Estimates, from a fitted model

# ML-estimated thermal conductivity λ [W/(m K)]; ML-estimated average atomic volume [Å^3]; ML-estimated hardness [gigapascals]; ML-estimated coefficient of linear thermal expansion [10⁻⁶ K⁻¹]; ML-estimated Debye temperature [K]
BeAl1.99Cr0.01O4: 31, 8.13, 17.8, 7.5, 1100
Sc0.09Er1.91Si2O7 [C2/m]: 4.4, 12.73, 9.6, 3.9, 500
K3Bi2I6Cl3: 0.28, 39.1, 0.54, 32.4, 130
Ni3Te3.88Ti0.12: 13, 20.4, 2.62, 15.1, 230
Cd0.8Zn0.2GeP2: 7.8, 21.9, 7.7, 6.0, 350
Pb0.65Sn0.35S: 0.64, 25.5, 0.68, 20.0, 200
Mg3Ga2Ge3O12: 4.3, 10.28, 12.8, 7.1, 590
Ti1.11Mo0.89P: 15, 14.25, 11.9, 8.6, 530
Co3As: 8, 11.95, 5.1, 13.5, 350
PtSb3: 5.4, 25.2, 4.69, 9.5, 240
Na0.8Ag0.2F: 2.7, 13.20, 0.97, 31.1, 380
LuBiO3 [Pnma]: 1.5, 14.59, 5.7, 10.0, 290
Gd3NbS7: 0.8, 21.1, 3.54, 12.3, 290
NiGeS: 5.6, 14.98, 7.0, 11.6, 430
GdS0.907Bi0.1O0.015: 9, 22.6, 3.93, 12.7, 260
NaCuSe2: 1.1, 22.0, 0.89, 24.7, 200
CeNiSb: 2.4, 22.8, 3.92, 14.2, 250
Zn0.84Be0.04Mg0.12Se0.96S0.04: 3.5, 22.7, 1.92, 8.2, 270
CsY0.5Gd0.5F4: 1.7, 18.78, 1.96, 17.8, 250
Sr0.6Cd0.4F2: 2.2, 14.67, 1.65, 18.2, 340
CsSe: 0.69, 43.9, 0.63, 30.2, 120
CdRb2GeSe4: 0.69, 29.9, 1.16, 27.2, 160
Sr9Hf6NiS22: 1.0, 23.4, 3.21, 12.5, 290
Mg0.9Be0.1O: 15, 9.16, 9.1, 11.3, 910